Estimated by a model fitted to DFT

Mobile interstitial S in charge state +1 in CdTe [F-43m] (zinc-blende) was studied in surrogate HSE06, where its kinetic barrier to long-range diffusion equals 0.63 eV.